Values estimated by a neural network for possibly hypothetical materials (not simulated directly)

compound, space group, functional, electron effective mass [mₑ]
Ti₂Pt₂SnGe, Pm, ML-r²SCAN, 0.99